Output of a DFT surrogate for possibly hypothetical materials (not first-principles results).

With ML-r²SCAN, quasi-harmonic to first order, we obtain for AlO₁₂Pu₃Rb₂ (space group P-4) an average linear CTE at 300 K (r2SCAN) of 10.8 ppm/K.
Calculations on CoMg₂RuSb₂ (space group Cm) with ML-r2SCAN yield a mean linear CTE at 300 K of 12.0 ppm/K.
Calculations on La₃O₃₂Ta₁₀V (space group Pm) with ML-r²SCAN, quasi-harmonic to first order yield an average linear CTE at 300 K (r2SCAN) of 4.9 ppm/K.
Calculations on Cd₂CoO₄ (space group Fm-3m) with ML-r²SCAN, quasi-harmonic to first order yield an average linear CTE at 300 K (r2SCAN) of 8.1 ppm/K.
With ML-r²SCAN, quasi-harmonic to first order, we obtain for Cu₅InO₄ (space group Pbcn) an average linear CTE at 300 K (r2SCAN) of 5.1 ppm/K.
With ML-r²SCAN, quasi-harmonic to first order, we obtain for AlGa₆La (space group P4/mmm) an average linear CTE at 300 K (r2SCAN) of 17.7 ppm/K.
With ML-r2SCAN, we obtain for Ba₅Be₂O₁₀Zn₃ (space group Amm2) a mean linear CTE at 300 K of 11.5 ppm/K.
Calculations on Ge₄RuV₃ (space group Pmmm) with ML-r2SCAN yield a mean linear CTE at 300 K of 11.6 ppm/K.
Calculations on InN₈Pa₃ThZn (space group P2₁2₁2) with ML-r²SCAN, quasi-harmonic to first order yield an average linear CTE at 300 K (r2SCAN) of 8.1 ppm/K.
Calculations on Ga₃Ir (space group Pmmn) with ML-r2SCAN yield a mean linear CTE at 300 K of 12.8 ppm/K.
Calculations on F₂₂In₇K (space group P2₁/m) with ML-r2SCAN yield a mean linear CTE at 300 K of 15.8 ppm/K.
With ML-r2SCAN, we obtain for IrGa (space group Pm-3m) a mean linear CTE at 300 K of 10.9 ppm/K.
Calculations on BeINbO₈Rb₂ (space group C2) with ML-r2SCAN yield a mean linear CTE at 300 K of 13.3 ppm/K.
Calculations on InSn2Bi (space group I-42d) with ML-r²SCAN, quasi-harmonic to first order yield an average linear CTE at 300 K (r2SCAN) of 7.1 ppm/K.
Calculations on Ba3Sr6Mg (space group Fmm2) with ML-r²SCAN, quasi-harmonic to first order yield an average linear CTE at 300 K (r2SCAN) of 20.0 ppm/K.
With ML-r²SCAN, quasi-harmonic to first order, we obtain for Fe5Cu24 (space group I-43m) an average linear CTE at 300 K (r2SCAN) of 14.9 ppm/K.
Calculations on CrSe₄Zr₂ (space group C2/m) with ML-r2SCAN yield a mean linear CTE at 300 K of 13.5 ppm/K.
With ML-r²SCAN, quasi-harmonic to first order, we obtain for Ba2La3Si10Ru5Pt5 (space group I-4m2) an average linear CTE at 300 K (r2SCAN) of 8.3 ppm/K.
Calculations on BGa₂Ir₆ (space group Fm-3m) with ML-r2SCAN yield a mean linear CTE at 300 K of 8.7 ppm/K.
Calculations on Ge₅S₂₈Y₁₂ (space group P1) with ML-r²SCAN, quasi-harmonic to first order yield an average linear CTE at 300 K (r2SCAN) of 10.9 ppm/K.
Calculations on Ag2SiTe3 (space group Cc) with ML-r2SCAN yield a mean linear CTE at 300 K of 9.0 ppm/K.
Calculations on B₆Nb₂Ta (space group P-3m1) with ML-r²SCAN, quasi-harmonic to first order yield an average linear CTE at 300 K (r2SCAN) of 5.9 ppm/K.
With ML-r²SCAN, quasi-harmonic to first order, we obtain for SrZn2O3 (space group Pnma) an average linear CTE at 300 K (r2SCAN) of 9.1 ppm/K.
With ML-r²SCAN, quasi-harmonic to first order, we obtain for C₄GaMg₂Ru₃ (space group P3) an average linear CTE at 300 K (r2SCAN) of 7.0 ppm/K.
Calculations on Ba₃O₁₃V₄ (space group C2/c) with ML-r2SCAN yield a mean linear CTE at 300 K of 10.1 ppm/K.
With ML-r²SCAN+rVV10, we obtain for Ge2Y2S5 (space group P-3m1) a mean linear CTE at 300 K of 15.9 ppm/K.
Calculations on AuCIrSr₂ (space group P4/mmm) with ML-r²SCAN, quasi-harmonic to first order yield an average linear CTE at 300 K (r2SCAN) of 11.5 ppm/K.
With ML-r2SCAN, we obtain for chromium heminitride (space group P-31m) a mean linear CTE at 300 K of 8.8 ppm/K.
Calculations on As₃Co₂Si₂Zn (space group Pmc2₁) with ML-r²SCAN, quasi-harmonic to first order yield an average linear CTE at 300 K (r2SCAN) of 9.4 ppm/K.
Calculations on B₃Fe₄NbY (space group P4mm) with ML-r2SCAN yield a mean linear CTE at 300 K of 7.4 ppm/K.
Calculations on scandium orthoniobate (space group C2/c) with ML-r2SCAN yield a mean linear CTE at 300 K of 9.6 ppm/K.
With ML-r2SCAN, we obtain for tetralithium diphosphate (space group P2₁/c) a mean linear CTE at 300 K of 14.1 ppm/K.